Estimates, from a fitted model

For each compound: ML-estimated bandgap [electron volts]; ML-estimated formation enthalpy [eV/atom]; ML-estimated thermal conductivity [W m⁻¹ K⁻¹]
Cu1 Ge2 O6 Sr1 is 2.9 -2.1 3.13
CsAgBr1.7Cl0.3 is 3.4 -1.3 0.235
Eu1 Pd1 S2 is 1.0 -1.4 2.26
Ge0.36TePb0.64 is 0.43 -0.31 0.85
La3 Lu1 S6 is 2.1 -2.4 1.35
Nd2 Ni1 O6 V1 is 0.70 -3.0 2.26
Ta0.9Nb0.1VO5 is 2.8 -2.7 4.06
Co1 Ga3 Se6 is 2.0 -0.68 2.70